Surrogate-model predictions

Within surrogate HSE06, Cl on S's site next to P on Mo's site in 2H-MoS2 is found to have a binding energy (positive if they attract) (Cl_S(0) + P_Mo(-1) → Cl_S–P_Mo(-1)) of 0.45 eV. W on Hf's site next to W on Hf's site in polar orthorhombic HfO2 was studied in surrogate HSE06, where its binding energy for W_Hf(+1) + W_Hf(+2) → W_Hf–W_Hf(+3) equals 0.07 eV. Within surrogate HSE06, the first-neighbour pair formed by Cl at a site normally held by O and substitutional As on the O site in β-Ga2O3 is found to have a binding energy of the complex formed via As_O(+1) + Cl_O(+1) → As_O–Cl_O(+2) of -0.06 eV. Interstitial Be paired with a Cl interstitial in diamond cubic Si in Fd-3m was studied in ML-HSE06, where its complex binding energy, Be_i(0) + Cl_i(0) → Be_i–Cl_i(0) equals 1.14 eV. F on O's site next to Nb on Al's site in α-Al2O3 was studied in ML-HSE06, where its binding energy (positive if they attract) (F_O(-1) + Nb_Al(-1) → F_O–Nb_Al(-2)) equals 2.02 eV. A H interstitial beside Li replacing an Al atom in rhombohedral LaAlO3 in R-3c was studied in estimated HSE06, where its binding energy (positive if they attract) (between neutral defects) equals 5.41 eV. Within estimated HSE06, a complex of one Be atom in an interstitial position and Y on the Zr sublattice at nearest-neighbour separation in Hf0.5Zr0.5O2 in hafnia's polar orthorhombic form, with Hf and Zr in alternate (001) planes is found to have a binding energy (positive if they attract) (Y_Zr(-1) + Be_i(+2) → Y_Zr–Be_i(+1)) of 0.46 eV. Substitutional Te on the Ge sublattice next to an O interstitial in Ge-I was studied in ML-predicted HSE06, where its binding energy of the pair in charge state +2 equals 0.11 eV. The Mn_In-Zr_Ga complex in crystalline InGaZnO4, with Ga and Zn ordered in rows was studied in estimated HSE06, where its binding energy (attraction positive) for Mn_In(0) + Zr_Ga(+1) → Mn_In–Zr_Ga(+1) equals 0.15 eV. Within ML-HSE06, a complex of P on the Si site and Ta at a C site in 4H-SiC in P63mc is found to have a pair binding energy for a Fermi level at the conduction band's bottom of 1.53 eV. The F_N-Sn_Ga pair in wurtzite GaN was studied in estimated HSE06, where its neutral-state association energy equals 1.11 eV. Within ML-estimated HSE06, the P_Sn-W_Sn pair in α-SnO in P4/nmm is found to have a reaction energy gain for P_Sn(+1) + W_Sn(+2) → P_Sn–W_Sn(+3) of -0.11 eV.